# Machine-learning estimates (not simulated directly)

According to ML-r²SCAN, Ag6CuMg5 (Immm, No. 71) has a formation energy per atom of -0.14 eV per atom.
According to ML-HSE06, O-site F (FO) in silicon(IV) oxide (SiO2) (C222_1, No. 20) (remark: further charges may be stable) has a trap level Et − Ev (0/+1) of 4.92 eV.
According to ML-r²SCAN, Cd3Bi2O6 (P-1, No. 2) has a mh* of 3.3 m₀.
According to an ML model of a learned potential, amorphous Si11Te89 has a density ρ of 5.35 g/cc.
At the ML-r²SCAN level, Cu4ZrGe2 (P2_1/m, No. 11) shows an electrical resistivity at 300 K of 30.9 μΩ·cm.
At the ML-r2SCAN+U and HSE06 level, Cr2SrBa2O6 (I4/mmm, No. 139) shows a static dielectric constant κ of 14.6.
According to ML-r2SCAN+rVV10 with HSE06 band edges, monolayer PtTe2 on RuAl(110) (remark: this method failed a lab check) has an electron barrier height of 0.96 eV.
At the ML-HSE06 on a learned potential's paths level, O migration by the vacancy mechanism in InAlO3 (P63/mmc) (charge: -2, path: the easiest) shows an activation energy for migration of 1.43 eV.
At the ML-r²SCAN level, Ga2NiLu(041) surface (Cmcm, No. 63) shows a work function φ of 3.84 eV.
At the ML-DD-RSH-CAM level, Ca-site Li (LiCa) in calcium nitride fluoride (Ca2NF) (Fd-3m, No. 227) (remark: further charges may be stable) shows a trap level Et − Ev (-1/0) of 1.35 eV.
At the ML-r²SCAN level, Mg4Pd5Sb4 (R3m) shows a predicted bandgap of 0.00 eV.
At the ML-HSE06 with spin–orbit coupling level, Al0.875Ga0.125As/In0.3125Ga0.6875P on GaAs(001) (remark: this method failed a lab check) shows a valence-band offset (Al0.875Ga0.125As minus In0.3125Ga0.6875P) of -0.08 eV.
According to ML-r2SCAN+rVV10 with HSE06 band edges, Cu3Au(111) on ZrSiO4(100) (zircon structure) has an electron barrier height of 2.11 eV.
At the ML-r²SCAN level, Rh6Ca (P4/nbm, No. 125) shows a formation energy per atom of -0.08 eV per atom.
According to ML-HSE06 with spin–orbit coupling, Si0.46875Ge0.53125/Cd0.1875Mg0.8125S on Ge(110) (remark: this method failed a lab check) has a conduction-band offset (Cd0.1875Mg0.8125S minus Si0.46875Ge0.53125) of 0.27 eV.
According to ML-r²SCAN, a neutral N monovacancy (VN) in Ga3ZnTa6N2 (R32, No. 155) (N-rich) has a defect formation energy of 2.70 eV.
According to ML-PBEsol, cementite-type Pd3Si has an electrical resistivity at 300 K of 23.5 μΩ·cm.
At the ML-r2SCAN+rVV10 level, the strontium molybdate (001) (I4_1/a)/silver gallium sulfide (110) (I-42d) interface (remark: this method failed a lab check) shows a work per unit area to separate the interface into two free surfaces of 0.59 J/m2.
At the ML-r²SCAN level, a neutral Se monovacancy (VSe) in Ga2CuSe4O16 (P-1, No. 2) (Se-rich) shows a defect formation energy of 6.06 eV.
At the ML-r2SCAN+U and HSE06 level, GaTl2F5 (Cmcm, No. 63) shows an ε_inf of 2.81.
At the ML-r²SCAN level, LaScW2C3 (C2/m) shows an electrical resistivity at 300 K of 62 μΩ·cm.
According to ML-r2SCAN+rVV10, amorphous Ge61Se39 (remark: a learned potential made the glass) has a tensile modulus of 43.1 GPa.
According to ML-r²SCAN, the CoTi–amorphous hafnium oxide interface, with 4.5 interfacial O atoms per nm² (remark: a learned potential made the glass; this method failed a lab check) has a WF_eff of 3.87 eV.
According to ML-HSE06, Tl-site Pb (PbTl) in InTl3At4 (I4/mmm, No. 139) (remark: further charges may be stable) has a trap level Et − Ev (0/+1) of 1.26 eV.
According to ML-r2SCAN+rVV10, As2Si2O7 (P-1, No. 2) has a shear elastic modulus of 19.8 GPa.
According to ML-r2SCAN+rVV10 with HSE06 band edges, monolayer PdSe2 on Co(10-10) (remark: this method failed a lab check) has an electron barrier height of 1.11 eV.
At the ML-HSE06 level, ErPb2SbO6 (C2/m, No. 12) (remark: 4f levels left out) shows a predicted bandgap of 3.55 eV.
According to ML-revTPSS, Rh8NbTa (Amm2, No. 38) has a predicted bandgap of 0.00 eV.
At the ML-r²SCAN level, AlIn4Hf5 (P4/mmm, No. 123) shows a predicted bandgap of 0.00 eV.
At the ML-r2SCAN+rVV10 with HSE06 band edges level, a Ba2ZrO4(001) (I4/mmm)/indium germanate (010) (C2/m) junction shows a valence-band offset (Ba2ZrO4 minus In2Ge2O7) of 1.16 eV.
According to ML-r²SCAN, InIrRhZr (F-43m, No. 216) has a bare plasma frequency ωpl of 4.18 eV.
At the ML-r²SCAN level, a neutral Ru vacancy in RuSiV3O11 (R-3c) (Ru-rich) shows a defect formation energy of 3.99 eV.